Properties predicted by machine learning (not simulated directly):

| Compound | Space group | Method | Elastic constant (C12) [GPa] |
|---|---|---|---|
| MnCo₅As (manganese cobalt arsenide) | P4/mmm | ML-r2SCAN meta-GGA | 107 |
| LaSe₃ (lanthanum selenide) | Cmcm | ML-r2SCAN+rVV10 | 18 |
| Mg5Sc6P | Immm | ML-r2SCAN meta-GGA | 37 |
| Ti-Nb-Fe compound Ti₃NbFe₂ | P4/mmm | ML-r2SCAN meta-GGA | 77 |
| BiOF | P4/nmm | ML-r2SCAN+rVV10 | 85 |
| ScPd5In4 | P4/mmm | ML-r2SCAN meta-GGA | 121 |
| Pt-Zn-Al compound Pt₂ZnAl₃ | P6₃/mmc | ML-r2SCAN meta-GGA | 124 |
| Ta-Mn compound Ta₃Mn₅ | Cmmm | ML-r2SCAN meta-GGA | 98 |
| CaAgP (calcium silver phosphide) | P6₃/mmc | ML-r2SCAN meta-GGA | 66 |
| Zr-Ni-Al compound ZrNiAl₂ | Cmcm | ML-r2SCAN meta-GGA | 74 |
| Ni₆SnBiO (nickel tin bismuth oxide) | I4mm | ML-r2SCAN meta-GGA | 117 |
| ErFe₂B₂C | R3 | ML-r2SCAN meta-GGA | 138 |
| Cu₄IrS₄ (copper iridium sulfide) | I4̄2m | ML-r2SCAN meta-GGA | 73 |
| C40 HfSn₂ | - | ML-r2SCAN meta-GGA | 52 |
| CrTi₄Se₈ (chromium titanium selenide) | C2/m | ML-r2SCAN meta-GGA | 23 |
| NiMnS2 | P-4m2 | ML-r2SCAN+rVV10 | 35 |